AgAu$_{4}$ [I4/mmm] | ML-r2SCAN | plasmonic FOM (−Re ε/Im ε) at 633 nm: 4.87
Mo$_{3}$Cs$_{2}$Se$_{3}$ [P$\bar{6}$m2] | ML-r2SCAN+rVV10 | DOS at the Fermi level: 0.087 per eV per atom
Na$_{2}$TeI$_{6}$ [R$\bar{3}$] | ML-r2SCAN+rVV10 | hole DOS effective mass: 7.2 m₀
B$_{11}$H$_{7}$Co$_{2}$N$_{3}$O$_{7}$ [P$\bar{1}$] | ML-r2SCAN+rVV10 | hole DOS effective mass: 11.6 m₀
Sc3ZnGa2 [P4/mmm] | ML-r2SCAN | E$_{coh}$ with spin-orbit coupling: 3.76 eV/atom
PtPdZn$_{3}$ [I4/mmm] | ML-r2SCAN | net spin moment: 0.000 μB per atom
Al$_{3}$Hf$_{2}$N$_{4}$ [P6$_{3}$/mmc] | ML-PBEsol | V/N: 11.1 Å3/atom
MnGe$_{2}$F$_{6}$ [P2$_{1}$/c] | ML-r2SCAN+U | magnon bandwidth W: 0.238 meV